Predictions of a model fitted to DFT for known or invented materials (not simulated directly).

Calculations on the Si0.7Zn0.3O1.7–Ga2AsP interface with ML-r²SCAN with hybrid band edges (remark: a learned potential made the glass; this method failed a lab check) yield a CBO (Si0.7Zn0.3O1.7 − Ga2AsP) of 1.98 eV.